Machine-learning estimates, not calculations

Within ML-r²SCAN+rVV10, Rh(100) deposited on MoO3(100) (remark: this method failed a lab check: work of separation) is found to have a work of separation of 1.3 J/m².
the Tl(0001)/MgB-terminated aluminium diboride-structured MgB2(10−14) interface was studied in ML-r²SCAN+rVV10 (remark: this method has passed no lab check, and failed one on pairs that react), where its work of separation equals 1.3 J/m².
Within ML-r²SCAN+rVV10, R-3 MgTiO3(0001) on P63/mmc Al5C3N(0001) is found to have a work of separation of 0.9 J/m².
Al(110) deposited on ZnPtF6(01-12) was studied in ML-r²SCAN+rVV10 (remark: this method failed a lab check: work of separation), where its work of separation equals 1.4 J/m².
TiH2(101) deposited on TiO2(110) (P4_2/mnm) was studied in ML-r²SCAN+rVV10 (remark: this method failed a lab check: work of separation), where its work of separation equals 1.4 J/m².
Within ML-r²SCAN+rVV10, Fm-3m Pb(100) on Pm-3m LaAlO3(100) (remark: this method failed a lab check: work of separation) is found to have a work of separation of 0.8 J/m².
Within ML-r²SCAN+rVV10, PrCd(111) deposited on PtCoO2(0001) is found to have a work of separation of 4.7 J/m².
Within ML-r²SCAN+rVV10, body-centered cubic W(111) deposited on LaSn3(111) is found to have a work of separation of 2.9 J/m².
Within ML-r²SCAN+rVV10, SrGa4(101) deposited on YZn(110) is found to have a work of separation of 2.4 J/m².
Gd2BiO2(101) deposited on In(110) was studied in ML-r²SCAN+rVV10, where its work of separation equals 0.9 J/m².
Within ML-r²SCAN+rVV10, P4/mmm CoPt(001) on Fd-3m ZnGa2O4(100) (remark: this method failed a lab check: work of separation) is found to have a work of separation of 3 J/m².
Within ML-r²SCAN+rVV10, Nb3B4(001) deposited on monoclinic HfZrO4(001) [ferroelectric hafnia (100)] (remark: this method failed a lab check: work of separation) is found to have a work of separation of 2.5 J/m².
NbSi2(0001) deposited on GaPO4(0001) was studied in ML-r²SCAN+rVV10 (remark: this method failed a lab check: work of separation), where its work of separation equals 2.1 J/m².
Fm-3m Fe3Al(100) on P6/mmm VB2(10-12) was studied in ML-r²SCAN+rVV10, where its work of separation equals 5.2 J/m².
Within ML-r²SCAN+rVV10, the Al3Sc(111)/HfO2(110) (polar orthorhombic hafnia type) interface (remark: this method failed a lab check: a work of adhesion's change between two substrates) is found to have a work of separation of 1.5 J/m².
Within ML-r²SCAN+rVV10, NbB2(0001) deposited on BaMg2As2(0001) (remark: this method failed a lab check: work of separation) is found to have a work of separation of 2.1 J/m².